{"compound": "amorphous Ca0.6Sc0.4O1.2 on monolayer MoS2", "method": "ML-r²SCAN with hybrid band edges", "remark": "a learned potential made the glass; this method failed a lab check", "electron injection barrier [eV]": 3.4}
{"compound": "Y₀.₈Ge₀.₂O₀.₆₇N₀.₆₂ glass", "method": "ML-DFT-r2SCAN", "remark": "a learned potential made the glass", "DC dielectric constant": 20}
{"compound": "Si", "space_group": "Fd3̄m", "system": "Ni_Si center, growth conditions most conducive to defect formation", "method": "ML-r²SCAN with HSE06 band edges", "remark": "further charges may be stable", "energy of defect formation with the Fermi level at the gap centre [eV]": 2.3}
{"compound": "MnAuZn₆", "space_group": "R32", "method": "ML-DFT-r2SCAN", "B0 [GPa]": 102}
{"compound": "MgBeTe₂", "space_group": "Pmn2₁", "system": "Mg_Be–Be_Mg double antisite, charge: 0", "method": "ML-r²SCAN+rVV10", "energy cost of swapping two nearby atoms [eV]": -0.1}
{"compound": "Ti₄VB₂S₂", "space_group": "P6̄m2", "method": "ML-DFT-PBEsol", "resistivity ρ at 300 K [micro-ohm cm]": 39}
{"compound": "bilayer CaSeS3", "method": "ML-r²SCAN+rVV10", "remark": "this method failed a lab check", "interlayer separation energy [J m⁻²]": 0.28}
{"compound": "Ce₂Ga₃AgPo₄", "space_group": "P6̄m2", "method": "ML-DFT-r2SCAN", "elastic shear modulus [GPa]": 18}
{"compound": "RbLiPbO₃", "space_group": "P2₁/m", "system": "(101̄) face", "method": "ML-r²SCAN+rVV10", "valence band maximum below the vacuum level [eV]": 4.4}
{"compound": "TaTe₅", "space_group": "Cmcm", "method": "ML-r²SCAN+D4, from the Fermi surface", "mean intraband plasma frequency [eV]": 3.3}
{"compound": "amorphous Al59Ge35P6 oxide", "method": "ML-r²SCAN+rVV10", "remark": "a learned potential made the glass", "density ρ [g/cm3]": 3.6}
{"compound": "Cd(101̄0)–single-layer MoSSe (Se side down) interface", "method": "ML-r²SCAN+rVV10", "Wad (unrelaxed) [J m⁻²]": 0.4}
{"compound": "Nb₂PtSi₂", "space_group": "C2/m", "method": "ML-DFT-r2SCAN", "estimated band-gap energy [eV]": 0.0}
{"compound": "amorphous La51Al49 oxide", "method": "ML-r²SCAN+rVV10", "remark": "a learned potential made the glass", "Young modulus [GPa]": 92}
{"compound": "Hf(0001)–single-layer BiOBr interface", "method": "ML-r²SCAN+rVV10", "Wad (unrelaxed) [J m⁻²]": 1.0}
{"compound": "Ag(001)/GaN(101̄0) stack", "method": "ML-r²SCAN+rVV10 with HSE06 band edges", "n-type Schottky barrier height [eV]": 1.4}
{"compound": "K0.5Ag0.5NbO3/NaNbO3 on La0.5Y0.5LuO3(001)", "method": "an ML model of a dielectric-dependent hybrid + SOC", "remark": "this method failed a lab check", "Ev(K₀.₅Ag₀.₅NbO₃) - Ev(NaNbO₃) [eV]": 0.2}
{"compound": "SrV9In7F48", "space_group": "P1", "method": "ML-r²SCAN+U+rVV10", "enthalpy of formation [eV/atom]": -3.0}
{"compound": "Li₂Mn(O₂)₃", "space_group": "R3̄", "system": "(0001) face, from the bulk band edges", "method": "ML-DFT-r2SCAN", "valence band maximum below the vacuum level [eV]": 6.7}
{"compound": "amorphous As50Ti43Y7 oxynitride with 18% N", "method": "ML-DFT-r2SCAN", "remark": "a learned potential made the glass", "estimated bandgap energy with band tails included [eV]": 2.2}
{"compound": "SiO₂-TeO₂-Al₂O₃-B₂O₃ glass (molar ratio 47.9:29.4:12.9:9.8)", "method": "ML-DFT-r2SCAN", "remark": "a learned potential made the glass", "DC dielectric constant": 6.6}
{"compound": "C₅H₁₁NO", "space_group": "P2₁/c", "method": "ML-r²SCAN+rVV10", "estimated band-gap energy [eV]": 5.7}
{"compound": "ScPtGa2", "space_group": "Cmcm", "system": "(010) surface", "method": "ML-BEEF-vdW, on RPBE's structures", "BEEF-vdW oxygen adsorption energy E_ads [eV]": -1.4}
{"compound": "AlSb₀.₁₈₇₅As₀.₈₁₂₅/GaP₀.₃₁₂₅As₀.₆₈₇₅ heterojunction on GaAs(001)", "method": "ML-HSE06 + SOC", "remark": "this method failed a lab check", "Ev(AlAs₀.₈₁₂₅Sb₀.₁₈₇₅) - Ev(GaAs₀.₆₈₇₅P₀.₃₁₂₅) [eV]": -0.1}
{"compound": "orthorhombic NiSi(111) on α-Mg₃Sb₂(0001)", "method": "ML-r²SCAN+rVV10 with HSE06 band edges", "remark": "this method failed a lab check", "n-type Schottky barrier height [eV]": 0.2}
{"compound": "GaSi₆P", "space_group": "R3m", "system": "Siᵢ center", "method": "ML-DFT-HSE06", "remark": "further charges may be stable", "transition level ε(+1/0) measured from the VBM [eV]": 0.6}
{"compound": "DyCu3S3", "space_group": "R-3", "system": "(10-17) surface", "method": "ML-r²SCAN+rVV10", "remark": "4f levels left out", "valence band maximum below the vacuum level [eV]": 4.6}
{"compound": "amorphous Si67Ni24Co9 oxynitride with 32% N", "method": "ML-r²SCAN+rVV10", "remark": "a learned potential made the glass", "Young modulus [GPa]": 115}
{"compound": "NaLa₂AgO₄", "space_group": "P4/mmm", "system": "(210) face", "method": "ML-DFT-r2SCAN", "surface energy γ [J m⁻²]": 0.7}
{"compound": "SrLa₁₅In₉O₃₇", "space_group": "P1", "method": "ML-r²SCAN and HSE06", "static dielectric constant κ": 22}
{"compound": "Pd2Ir2S5", "space_group": "R-3m", "system": "(10-11) surface", "method": "ML-r²SCAN+rVV10", "surface energy γ [J m⁻²]": 1.0}
{"compound": "Au₄Br₅F₂", "space_group": "P1̄", "method": "ML-r²SCAN+rVV10", "estimated band-gap energy [eV]": 0.1}